Surrogate-model predictions

{"formula": "β-Si3N4", "case": "Zr at the Si position neighboring B at the Si position", "xc": "surrogate HSE06 hybrid DFT", "association energy for neutral defects (> 0 is attractive) [eV]": 0.45}
{"formula": "zinc-blende SiGe", "case": "Cu at an interstitial site neighboring a Ge vacancy, an ordered alloy", "xc": "surrogate HSE06 hybrid DFT", "association energy for (V_Ge-Cu_i)^0 formed from V_Ge^-1 + Cu_i^+1 (> 0 is attractive) [eV]": 1.73}
{"formula": "hexagonal La2O3", "sg": "P-3m1, #164", "case": "Ni at an interstitial site neighboring Ta at the La position", "xc": "ML-predicted HSE06 hybrid DFT", "association energy for (Ta_La-Ni_i)^+4 formed from Ta_La^+2 + Ni_i^+2 (> 0 is attractive) [eV]": 0.12}
{"formula": "alpha-quartz SiO2", "sg": "P3_221, #154", "case": "Li at the Si position neighboring F at the O position", "xc": "ML-predicted HSE06 hybrid DFT", "association energy for (F_O-Li_Si)^-1 formed from F_O^+1 + Li_Si^-2 (> 0 is attractive) [eV]": 4.38}